Estimates, from a fitted model

Columns: ML-estimated bandgap [electronvolts]; ML-estimated highest zone-centre phonon frequency [cm-1]; ML-estimated static relative permittivity
Al0.2B0.8N, 6.0 1199 7.7
Li2AgSi3, 0.66 470 16.9
Rb2Al6Ge3Te14 (space group P-3m1, #164), 1.4 381 11.9
H5C6SeCl, 2.7 3161 3.99
BrFe0.1IMg0.9, 3.5 300 6.5
Sr0.98Y0.02TiO3, 3.2 602 315
RbAuI4, 1.3 192 7.7
K2Ta6CdSe2O21, 3.8 979 31.1
SmLuO3, 5.5 626 23.1
Si5Hg8S18, 2.6 593 15.4
Y0.99Tb0.01ZnAsO, 1.9 477 23.5
Ca4Hf2Nb2O13, 3.9 839 30.3
K2RbSnSI9, 1.5 273 8.9
KCd3Sn4AsP6, 1.1 359 15.4
Si0.7Ga0.3, 0.9 451 19.8
Li7N2Cl, 2.7 680 9.3